Machine-learning estimates, not calculations

F-43m AlP(100) on Pnma Sr2Si(001) by ML-estimated r²SCAN+rVV10 -> work of separation 1.62 J/m²
cubic TmAu (111)/cubic YPd$_3$ (111) by ML-estimated r²SCAN+rVV10 -> work of separation 2.77 J/m²
rhombohedral IrF$_3$ (0001)/tetragonal Ca$_3$BN$_3$ (110) by ML-estimated r²SCAN+rVV10 -> work of separation 3.01 J/m²
B-terminated VB$_2$ (0001)/Tl (0001) interface by ML-estimated r²SCAN+rVV10 (remark: this method has passed no lab check, and failed one on pairs that react) -> work of separation 1.58 J/m²
cubic Si (110)/rock-salt LiH (100) by ML-estimated r²SCAN+rVV10 -> work of separation 0.43 J/m²
Fm-3m Pd(110) on Fm-3m ThO2(110) by ML-estimated r²SCAN+rVV10 (remark: this method failed a lab check: work of separation) -> work of separation 1.94 J/m²
fcc Al (100)/cubic LaSe (100) by ML-estimated r²SCAN+rVV10 -> work of separation 1.29 J/m²
orthorhombic SrSn (001)/orthorhombic InI (001) by ML-estimated r²SCAN+rVV10 (remark: this method failed a lab check: work of separation) -> work of separation 0.98 J/m²
hexagonal Sm (0001)/tetragonal V$_5$Si$_3$ (110) by ML-estimated r²SCAN+rVV10 -> work of separation 3.32 J/m²
tetragonal CoGa$_3$ (111)/pyrite-type RuTe$_2$ (111) by ML-estimated r²SCAN+rVV10 (remark: this method failed a lab check: work of separation) -> work of separation 2.02 J/m²
Fm-3m VH2(111) on I-42d CuGaS2(101) by ML-estimated r²SCAN+rVV10 (remark: this method failed a lab check: work of separation) -> work of separation 0.98 J/m²
tetragonal Hf$_3$Si$_2$ (100)/Chevrel-phase Mo$_3$Te$_4$ (01$\bar{1}$2) by ML-estimated r²SCAN+rVV10 -> work of separation 1.59 J/m²
cubic ZrB$_{12}$ (111)/M-LiTa$_3$O$_8$ (010) by ML-estimated r²SCAN+rVV10 (remark: this method failed a lab check: work of separation) -> work of separation 2.02 J/m²
tetragonal TiAl$_3$ (112)/tetragonal TiAl (101) by ML-estimated r²SCAN+rVV10 -> work of separation 3.9 J/m²
trigonal MgI$_2$ (0001)/rhombohedral NaBiO$_3$ (0001) by ML-estimated r²SCAN+rVV10 -> work of separation 0.19 J/m²
cubic YH$_2$ (111)/A15 Cr$_3$Si (111) by ML-estimated r²SCAN+rVV10 -> work of separation 3.18 J/m²
cubic TiW (111) [bcc (111)]/orthorhombic YSi (010) by ML-estimated r²SCAN+rVV10 -> work of separation 3.26 J/m²
cubic FeRh (110)/rhombohedral Ni$_3$Se$_2$ (10$\bar{1}$1) by ML-estimated r²SCAN+rVV10 -> work of separation 2.27 J/m²
Pnma Ca3AsN(100) on Fm-3m RbCl(110) by ML-estimated r²SCAN+rVV10 -> work of separation 0.57 J/m²
Pm-3m LaPd3(100) on Fm-3m Co2MnGa(100) by ML-estimated r²SCAN+rVV10 -> work of separation 4.68 J/m²
Pm-3m HoHg(100) on I-4 ZnGa2Se4(001) by ML-estimated r²SCAN+rVV10 (remark: this method failed a lab check: work of separation) -> work of separation 3.02 J/m²
trigonal Ta$_2$C (01$\bar{1}$1)/hexagonal SrAgP (10$\bar{1}$0) by ML-estimated r²SCAN+rVV10 (remark: this method failed a lab check: work of separation) -> work of separation 1.09 J/m²
SrMoO$_3$ (110)/Al$_3$Sc (111) interface by ML-estimated r²SCAN+rVV10 (remark: this method has passed no lab check, and failed one on pairs that react) -> work of separation 1.92 J/m²
Cmmm Nb5B6(010) on I4/mmm MoSi2(110) by ML-estimated r²SCAN+rVV10 -> work of separation 4.42 J/m²